# Neural-network predictions for possibly hypothetical materials (not first-principles results)

Task: estimate the ML-r²SCAN+rVV10 with HSE06 band edges result for Ge on Dy's site in Dy3CuGeSe7 (P63) (remark: further charges may be stable; 4f levels left out).
Answer: (0/-) defect level above the top of the valence band 0.36 eV

Q: What does ML-r²SCAN+rVV10 with HSE06 band edges give for Nb on P's site in Sr2CaP2 (Ibam) (remark: further charges may be stable)?
A: The (0/-) defect level above the top of the valence band is 1.30 eV.

Task: estimate the ML-r²SCAN+rVV10 with HSE06 band edges result for an Al dopant on a Ge site (AlGe) in germanium disulphide (GeS<sub>2</sub>) (P2<sub>1</sub>/c) (remark: further charges may be stable).
Answer: (0/-) defect level above the top of the valence band 0.95 eV

Task: estimate the ML-DD-RSH-CAM result for Al on O's site in Ba3MgTa2O9 (P-3m1) (remark: further charges may be stable).
Answer: (0/-) defect level above the top of the valence band 4.83 eV

Task: estimate the ML-r²SCAN+rVV10 with HSE06 band edges result for S on F's site in VOF3 (P21/c) (remark: further charges may be stable).
Answer: (0/-) defect level above the top of the valence band 4.41 eV

Task: estimate the ML-HSE06 result for a Sb dopant on a Te site (SbTe) in Ga<sub>2</sub>TeS<sub>2</sub> (Cc) (remark: further charges may be stable).
Answer: (0/-) defect level above the top of the valence band 0.79 eV

Task: estimate the ML-HSE06 result for Li on Sr's site in SrAgScSe3 (P21/m) (remark: further charges may be stable).
Answer: (0/-) defect level above the top of the valence band 0.02 eV

Task: estimate the ML-DD-RSH-CAM result for Be vacancy in MgCd2BeTe4 (I-4) (remark: further charges may be stable).
Answer: (0/-) defect level above the top of the valence band 0.71 eV

Task: estimate the ML-r²SCAN+rVV10 with HSE06 band edges result for antisite Ga on the Sr sublattice (GaSr) in strontium gallium sulfide (SrGa<sub>2</sub>S<sub>4</sub>) (Fddd) (remark: further charges may be stable).
Answer: (0/-) defect level above the top of the valence band 1.62 eV

Q: What does ML-HSE06 give for an As dopant on a Se site (AsSe) in RbCeMnSe<sub>3</sub> (Cmcm) (remark: further charges may be stable)?
A: The (0/-) defect level above the top of the valence band is 1.03 eV.

Q: What does ML-r²SCAN with HSE06 band edges give for a vacant F site (VF) in AcSmO<sub>2</sub>F<sub>2</sub> (R-3m) (remark: further charges may be stable; 4f levels left out)?
A: The (0/-) defect level above the top of the valence band is 5.19 eV.

Task: estimate the ML-r²SCAN+rVV10 with HSE06 band edges result for antisite Se on the W sublattice (SeW) in W<sub>5</sub>Se<sub>6</sub>O<sub>4</sub> (P6<sub>3</sub>/mmc) (remark: further charges may be stable).
Answer: (0/-) defect level above the top of the valence band 1.04 eV